compound; method; remark; work of separation [J/m²]
TiAl (101) on Si-terminated Mo₅Si₃ (110) (W5Si3 type); ML-r2SCAN+rVV10; this method failed a lab check; 3.5
Ag (111) on Ti-terminated Ti₂SnC (0001) (211 MAX type); ML-r2SCAN+rVV10; this method failed a lab check; 3.3
Pt (001) on Ta₂C (011̄1) (anti-CdI2 type); ML-r2SCAN+rVV10; this method failed a lab check; 5.1
W (110) on LaOBr (001) (matlockite type); ML-r2SCAN+rVV10; this method failed a lab check; 0.5
Pb (111) on CaTiO₃ (100) (orthorhombic perovskite type); ML-r2SCAN+rVV10; this method failed a lab check; 0.5
Ir (111) on LaGaO₃ (010) (orthorhombic perovskite type); ML-r2SCAN+rVV10; this method failed a lab check; 2.1
Sc (0001) on Li-terminated LiAlO₂ (101) (γ-LiAlO2 type); ML-r2SCAN+rVV10; this method failed a lab check; 1.4
Hf(0001) on NaTaO3(010) (orthorhombic perovskite structure); ML-r2SCAN+rVV10; this method failed a lab check; 1.3
Mo(110) on O-ended PtCoO2(01−11) (delafossite structure); ML-r2SCAN+rVV10; this method failed a lab check; 3.7
Al (111) on PdCoO₂ (011̄2) (delafossite type); ML-r2SCAN+rVV10; this method failed a lab check; 2.7
Na(110) on SiO2(110) (rutile structure); ML-r2SCAN+rVV10; this method failed a lab check; 1.2
Mg(0001) on B-ended ZrB2(0001) (aluminium diboride structure); ML-r2SCAN+rVV10; this method failed a lab check; 3.9
NiAl (110) on LiAlO₂ (100) (γ-LiAlO2 type); ML-r2SCAN+rVV10; this method failed a lab check; 0.5
Fe (110) on RuO₂ (100) (rutile type); ML-r2SCAN+rVV10; this method failed a lab check; 3.7
Pb (111) on CeO₂ (110) (fluorite type); ML-r2SCAN+rVV10; this method failed a lab check; 0.9
Ru(0001) on SrO(110) (rock salt structure); ML-r2SCAN+rVV10; this method failed a lab check; 1.4
Mg (0001) on TaN (112̄0) (ε-TaN structure); ML-r2SCAN+rVV10; this method failed a lab check; 1.7
Tl (0001) on MoN (101̄0) (δ-MoN type); ML-r2SCAN+rVV10; this method failed a lab check; 1.0
Ir (111) on LiCl (110) (rock salt type); ML-r2SCAN+rVV10; this method failed a lab check; 0.6
Pt (111) on Mo-terminated SrMoO₃ (001) (cubic perovskite type); ML-r2SCAN+rVV10; this method failed a lab check; 2.5
Li (110) on ScB₂ (101̄1) (aluminium diboride type); ML-r2SCAN+rVV10; this method failed a lab check; 1.9
Rh (001) on Ga₂O₃ (011̄2) (corundum structure); ML-r2SCAN+rVV10; this method failed a lab check; 2.0
CuPd (110) on KBr (110) (rock salt type); ML-r2SCAN+rVV10; this method failed a lab check; 0.6
Sn(100) on MgF2(110) (rutile structure); ML-r2SCAN+rVV10; this method failed a lab check; 0.4
Cu (111) on MgAl₂O₄ (001) (spinel type); ML-r2SCAN+rVV10; this method failed a lab check; 0.7
CuZn(110) on PdCoO2(01−11) (delafossite structure); ML-r2SCAN+rVV10; this method failed a lab check; 2.2
Ag(001) on MgF2(100) (rutile structure); ML-r2SCAN+rVV10; this method failed a lab check; 0.3
AgMg (110) on KBr (001) (rock salt type); ML-r2SCAN+rVV10; this method failed a lab check; 0.3
Ta (110) on Nb₂C (011̄1) (anti-CdI2 type); ML-r2SCAN+rVV10; this method failed a lab check; 4.5
Nb(110) on Pt2Si(101) (ThH2 structure); ML-r2SCAN+rVV10; this method failed a lab check; 3.9
Y (0001) on YF₃ (111) (β-YF3 type); ML-r2SCAN+rVV10; this method failed a lab check; 1.2
Ni (001) on AlN (101̄0) (wurtzite type); ML-r2SCAN+rVV10; this method failed a lab check; 2.8